Surrogate-model predictions

rutile TiO2 (P42/mnm), first-neighbour pair formed by As occupying one O site and the Zn_Ti substitutional defect / surrogate HSE06 / complex binding energy with E_F at the host's own trapped hole's level 0.92 eV
bixbyite Sc2O3, nearest-neighbor pair of interstitial Co and a P atom occupying a Sc site / ML-predicted HSE06 / binding energy (positive if they attract) (P_Sc(-2) + Co_i(-1) → P_Sc–Co_i(-3)) 2.37 eV
diamond, single Sn atom replacing C as a nearest neighbour of one F atom in an interstitial position / ML-estimated HSE06 / binding energy when E_F lies at mid-gap 0.04 eV
bixbyite In2O3 (Ia-3), Ga on In's site next to a vacancy of In / surrogate HSE06 / binding energy (positive if they attract) (Ga_In(0) + v_In(+1) → Ga_In–v_In(+1)) 0.46 eV
silicon, one As atom in place of a host Si atom with interstitial Cu as its nearest neighbour / estimated HSE06 / binding energy (positive if they attract) (Fermi level at the valence band's top) -0.42 eV
HfSiO4 (I41/amd), nearest-neighbor pair of a manganese atom occupying a hafnium site and lutetium at a silicon site / ML-HSE06 / binding energy evaluated at the conduction band's bottom -0.71 eV
monoclinic HfO2, single F interstitial in the first coordination shell of La occupying one Hf site / ML-HSE06 / binding energy (positive if they attract) (La_Hf(-1) + F_i(-1) → La_Hf–F_i(-2)) 0.43 eV
zinc-blende GaAs, nearest-neighbour configuration of interstitial Na and As substituting for Ga / ML-HSE06 / complex binding energy for total charge -1 0.37 eV
hexagonal La2O3, nearest-neighbor pair of P replacing an O atom and C at an O site / estimated HSE06 / neutral binding energy 2.36 eV
ceria (CeO2) (Fm-3m), Hf_Ce-C_i complex / ML-HSE06 / binding energy, neutral complex from neutral partners 0.83 eV
zinc-blende GaP, S on P's site next to interstitial K / estimated HSE06 / binding energy associated with S_P(+1) + K_i(+1) + 2 e⁻ → S_P–K_i(0) -0.05 eV
θ-Al2O3, nearest-neighbor pair of phosphorus replacing an aluminum atom and gallium substituting for aluminum / surrogate HSE06 / binding energy (positive if they attract) (Ga_Al(0) + P_Al(0) → Ga_Al–P_Al(0)) 0.07 eV
B4 ZnO, B on Zn's site next to interstitial C / ML-HSE06 / energy gain upon B_Zn(+1) + C_i(+2) → B_Zn–C_i(+3) 0.37 eV
wurtzite GaN, interstitial Cl atom directly beside substitutional Nb on the Ga site / ML-HSE06 / binding energy (attraction positive) for Nb_Ga(0) + Cl_i(-1) → Nb_Ga–Cl_i(-1) 0.89 eV
h-BN (P63/mmc), nearest-neighbor pair of zirconium replacing a boron atom and substitutional yttrium on the boron sublattice / ML-predicted HSE06 / defect-pair binding energy for Y_B(0) + Zr_B(+1) → Y_B–Zr_B(+1) 0.74 eV
wurtzite AlN (P63mc), O atom at an interstitial site beside interstitial H / ML-HSE06 / charge-conserving binding energy for H_i(+1) + O_i(0) → H_i–O_i(+1) 0.78 eV